Values estimated by a neural network (not simulated directly)

V5O4(GaO3)2 (P21212) by ML-r²SCAN+U => electron effective mass 9.1 m₀
β-(In₀.₂₅Ga₀.₇₅)₂O₃/β-Al₀.₂₅In₀.₂₅Ga₁.₅O₃ interface, strained to β-Al₀.₅In₀.₅GaO₃ (010) by an ML model of a dielectric-dependent hybrid + spin-orbit coupling (remark: this method failed a lab check) => conduction band discontinuity ΔE_c (positive if higher in β-Al₀.₂₅In₀.₂₅Ga₁.₅O₃) 0.40 eV
Mg₆Cd₉Sb₁₀S₅ (#89) by ML-r²SCAN => incompressibility 47.8 GPa
S5B11 (P1), P on S's site by ML-r²SCAN with HSE06 band edges (remark: further charges may be stable) => (+/0) thermodynamic transition level above the valence band edge 0.33 eV